Machine-learning estimates, not calculations

ML-predicted r2SCAN+rVV10 predicts that Nb5N6(10-10) (P6_3/mcm) on a NbGa3(101) (I4/mmm) substrate has a work of separation W_sep of 3.1 J/m^2.
ML-predicted r2SCAN+rVV10 gives Li(110) (Im-3m) on a Pm(0001) (P6_3/mmc) substrate a work of separation W_sep of 1.44 J/m^2.
ML-predicted r2SCAN+rVV10 predicts that FeNi3(110) (Pm-3m) on a ZnWO4(010) (P2/c) substrate (remark: this method failed a lab check: work of separation) has a work of separation W_sep of 1.45 J/m^2.
ML-predicted r2SCAN+rVV10 gives P63/mmc Ti(10-11) on P63/mmc Ti3SiC2(0001) a work of separation W_sep of 5.13 J/m^2.
ML-predicted r2SCAN+rVV10 gives ZrTe3(001) (P2_1/m) on a CoB(210) (Pnma) substrate a work of separation W_sep of 1.04 J/m^2.
ML-predicted r2SCAN+rVV10 gives Fdd2 Y3Ge5(001) on I41/amd TiO2(112) (remark: this method failed a lab check: work of separation) a work of separation W_sep of 0.95 J/m^2.
ML-predicted r2SCAN+rVV10 predicts that TiGe2(001) (Fddd) on a GeS(100) (Pnma) substrate (remark: this method failed a lab check: work of separation) has a work of separation W_sep of 0.76 J/m^2.
ML-predicted r2SCAN+rVV10 gives Co2MnGe(100) (Fm-3m) on a V3Si(100) (Pm-3n) substrate a work of separation W_sep of 5.03 J/m^2.
ML-predicted r2SCAN+rVV10 gives OsO2(110) with a Pb(111) overlayer (remark: this method has passed no lab check, and failed one on pairs that react) a work of separation W_sep of 1.36 J/m^2.
ML-predicted r2SCAN+rVV10 gives P6/mmm CoSn(0001) on R-3m NaScO2(0001) (remark: this method failed a lab check: work of separation) a work of separation W_sep of 0.69 J/m^2.
ML-predicted r2SCAN+rVV10 gives BaHCl(001) (P4/nmm) on a RbF(100) (Fm-3m) substrate a work of separation W_sep of 0.24 J/m^2.
ML-predicted r2SCAN+rVV10 gives HoHg(110) (Pm-3m) on an Ag3Sn(100) (Pmmn) substrate a work of separation W_sep of 1.92 J/m^2.
ML-predicted r2SCAN+rVV10 predicts that SrHfO3(001) (Pnma) on an YScO3(001) (Pnma) substrate has a work of separation W_sep of 3.5 J/m^2.
ML-predicted r2SCAN+rVV10 predicts that I4/mmm NbPd3(101) on P42/mnm SnO2(100) (remark: this method failed a lab check: work of separation) has a work of separation W_sep of 3.49 J/m^2.
ML-predicted r2SCAN+rVV10 predicts that Bi2OS2(001) (P4/nmm) on a ZnAs2(100) (P2_1/c) substrate has a work of separation W_sep of 0.4 J/m^2.
ML-predicted r2SCAN+rVV10 predicts that Pt6Si5(001) (P2_1/m) on a Rb2PtCl6(111) (Fm-3m) substrate (remark: this method failed a lab check: work of separation) has a work of separation W_sep of 0.66 J/m^2.
ML-predicted r2SCAN+rVV10 gives PbS(110) (Fm-3m) on a BaHCl(001) (P4/nmm) substrate a work of separation W_sep of 0.28 J/m^2.
ML-predicted r2SCAN+rVV10 predicts that Nb(100) (Im-3m) on a PrOCl(001) (P4/nmm) substrate (remark: this method failed a lab check: work of separation) has a work of separation W_sep of 0.78 J/m^2.
ML-predicted r2SCAN+rVV10 predicts that P-3m1 Co2AlSi2(11-20) on Pm-3m FeRh(100) has a work of separation W_sep of 3.63 J/m^2.
ML-predicted r2SCAN+rVV10 gives Zr2InN(0001) (P6_3/mmc) on a ZnO(0001)A (P6_3mc) substrate (remark: this method failed a lab check: work of separation) a work of separation W_sep of 4.02 J/m^2.
ML-predicted r2SCAN+rVV10 gives Sb(0001) (R-3m) on a DyH2(110) (Fm-3m) substrate a work of separation W_sep of 0.72 J/m^2.
ML-predicted r2SCAN+rVV10 predicts that P-3m1 Ge2Sb2Te5(0001) on P42/ncm AuI(001) has a work of separation W_sep of 0.22 J/m^2.
ML-predicted r2SCAN+rVV10 gives ZrSiS(001) (P4/nmm) on a Nb5Si3(100) (I4/mcm) substrate a work of separation W_sep of 2.16 J/m^2.
ML-predicted r2SCAN+rVV10 gives Fe3O4(110) (Fd-3m) on a MoC(10-10) (P-6m2) substrate a work of separation W_sep of 3.04 J/m^2.
ML-predicted r2SCAN+rVV10 gives Ti3Ge(101) (I-4) on a Ti(0001) (P6_3/mmc) substrate a work of separation W_sep of 4.08 J/m^2.
ML-predicted r2SCAN+rVV10 gives Li2Te(110) (Fm-3m) on a MgAl2C2(10-11) (P-3m1) substrate a work of separation W_sep of 0.46 J/m^2.
ML-predicted r2SCAN+rVV10 predicts that HgPo(100) (Fm-3m) on a PtCoO2(11-20) (R-3m) substrate has a work of separation W_sep of 1.7 J/m^2.
ML-predicted r2SCAN+rVV10 predicts that LuS(100) (Fm-3m) on a Nb3Au(110) (Pm-3n) substrate has a work of separation W_sep of 2.46 J/m^2.
ML-predicted r2SCAN+rVV10 gives V3S(110) (I-42m) on a TlI(010) (Cmcm) substrate (remark: this method failed a lab check: work of separation) a work of separation W_sep of 0.75 J/m^2.
ML-predicted r2SCAN+rVV10 predicts that NiB(010) (Cmcm) on a SiB3(010) (Imma) substrate (remark: this method failed a lab check: work of separation) has a work of separation W_sep of 2.69 J/m^2.
ML-predicted r2SCAN+rVV10 gives TaNi2(112) (I4/mmm) on a V3S(110) (I-42m) substrate a work of separation W_sep of 4.13 J/m^2.
ML-predicted r2SCAN+rVV10 gives Pm-3m FeNi3(110) on Fm-3m Pt(111) a work of separation W_sep of 4.86 J/m^2.